Calculated results with some random noise added

At the approximate HSE06 level, a Sn atom occupying a Ga site beside a F_N substitution in wurtzite GaN (space group P63mc) shows a charge-neutral pair binding energy of 1.22 eV.
According to approximate HSE06, the N_As-Si_As pair in zinc-blende GaAs has a binding energy (positive if they attract) (Fermi level at the conduction band's bottom) of 0.1 eV.
At the approximate HSE06 level, migration of interstitial magnesium in GeO2 (space group P42/mnm) (rutile, charge +2) shows a migration barrier (along [0 0 1]) of 0.11 eV.
At the approximate HSE06 level, a complex of germanium in place of one indium atom and magnesium in place of one indium atom in bixbyite In2O3 (remark: the host may rearrange around Mg_In(+1)) shows a binding energy at E_F = the host's own trapped hole's level of 0.11 eV.
At the approximate r2SCAN level, the He interstitial, q = 0 in BN (space group P63/mmc) (hexagonal) shows a long-range migration barrier (within the (0 0 1) plane) of 0.62 eV.
At the approximate HSE06 level, interstitial In diffusion in AlN (space group P63mc) (wurtzite, charge +3) (remark: r2SCAN's barrier changed by +0.38 eV from the smaller supercell to the larger, so it may not be converged in the cell's size; In r2SCAN a form with the displaced host atom further from the guest, or the host further rearranged, lies up to 0.3 eV below the lowest compact form) shows a migration barrier (within the (0 0 1) plane) of 2.1 eV.
At the approximate HSE06 level, a Cu_i interstitial beside a Sn_Hf substitution in monoclinic HfO2 (space group P21/c) shows a CBM-referenced depth of ε(+2/+1) of 3.16 eV.
According to approximate HSE06, the first-neighbour pair formed by a single F atom replacing O and the Be_Ga substitutional defect in β-Ga2O3 has a binding energy with pair and constituents neutral of 4.2 eV.